A fitted model's guesses for real and hypothetical materials (not simulated directly):

At the ML-r²SCAN+U level, In5W(PO4)6 in P1 shows a m_e* of 0.84 mₑ.
According to ML-r²SCAN+rVV10 with HSE06 band edges, the Ag(111)/BaTe3(100) interface (remark: this method failed a lab check) has a Φ_Bn of 0.50 eV.
At the ML-DFT-r2SCAN level, Zn solute in Al at 800 K shows a Gibbs energy of GB segregation of -0.16 eV.
According to ML-DFT-r2SCAN, Mn3Zn24Ga3Sn2 in P4/mmm, tetragonal has a ħω_p of 4.51 eV.
According to ML-DFT-r2SCAN, Hf2Ti4P3 in C2/m, monoclinic has a bulk modulus K of 154 GPa.
At the ML model of a learned potential level, amorphous silicon strontium oxynitride (Sr/(Si+Sr) = 0.49, N/(N+O) = 0.12) shows a mass density of 3.61 g/cm3.
At the ML-r²SCAN+U level, the neutral v_O defect in TiO in C2/m, monoclinic (in the oxygen-rich limit) shows a formation enthalpy of 6.12 eV.
According to ML-r²SCAN+rVV10, AlGaFeRhSe6 in P-1, triclinic has a bulk modulus K of 41.3 GPa.
According to ML-r²SCAN with HSE06 band edges, the SiGe(001)–TiCr2 interface (remark: this method failed a lab check) has a Φ_Bn of 0.58 eV.
According to ML-r²SCAN+rVV10, BaBe2PbS4 (10-1) in P21/m, monoclinic has a surface formation energy of 0.45 J/m2.
At the ML-DFT-r2SCAN level, Y3RhSn in Pnma, orthorhombic shows an estimated E_g of 0.00 eV.
At the ML-r²SCAN+rVV10 level, amorphous magnesium tantalum yttrium aluminum oxynitride (Ta/(Mg+Ta+Y+Al) = 0.27, Y/(Mg+Ta+Y+Al) = 0.23, Al/(Mg+Ta+Y+Al) = 0.14, N/(N+O) = 0.19) (remark: a learned potential made the glass) shows a mass density of 5.67 g/cm3.